| Formula | Functional | Remark | Ideal work of separation (W_sep) [J/m²] |
|---|---|---|---|
| LiAlO2 (100)/Ag (001) interface | ML-r²SCAN+rVV10 | this method failed a lab check | 0.5 |
| V-terminated SrVO3 (001)/Co (0001) interface | ML-r²SCAN+rVV10 | this method failed a lab check | 1.9 |
| ZnGa2O4 (001)/Tl (0001) interface | ML-r²SCAN+rVV10 | this method failed a lab check | 0.7 |
| C49-structured TiSi2 (010)/Cu (111) interface | ML-r²SCAN+rVV10 | this method failed a lab check | 3.0 |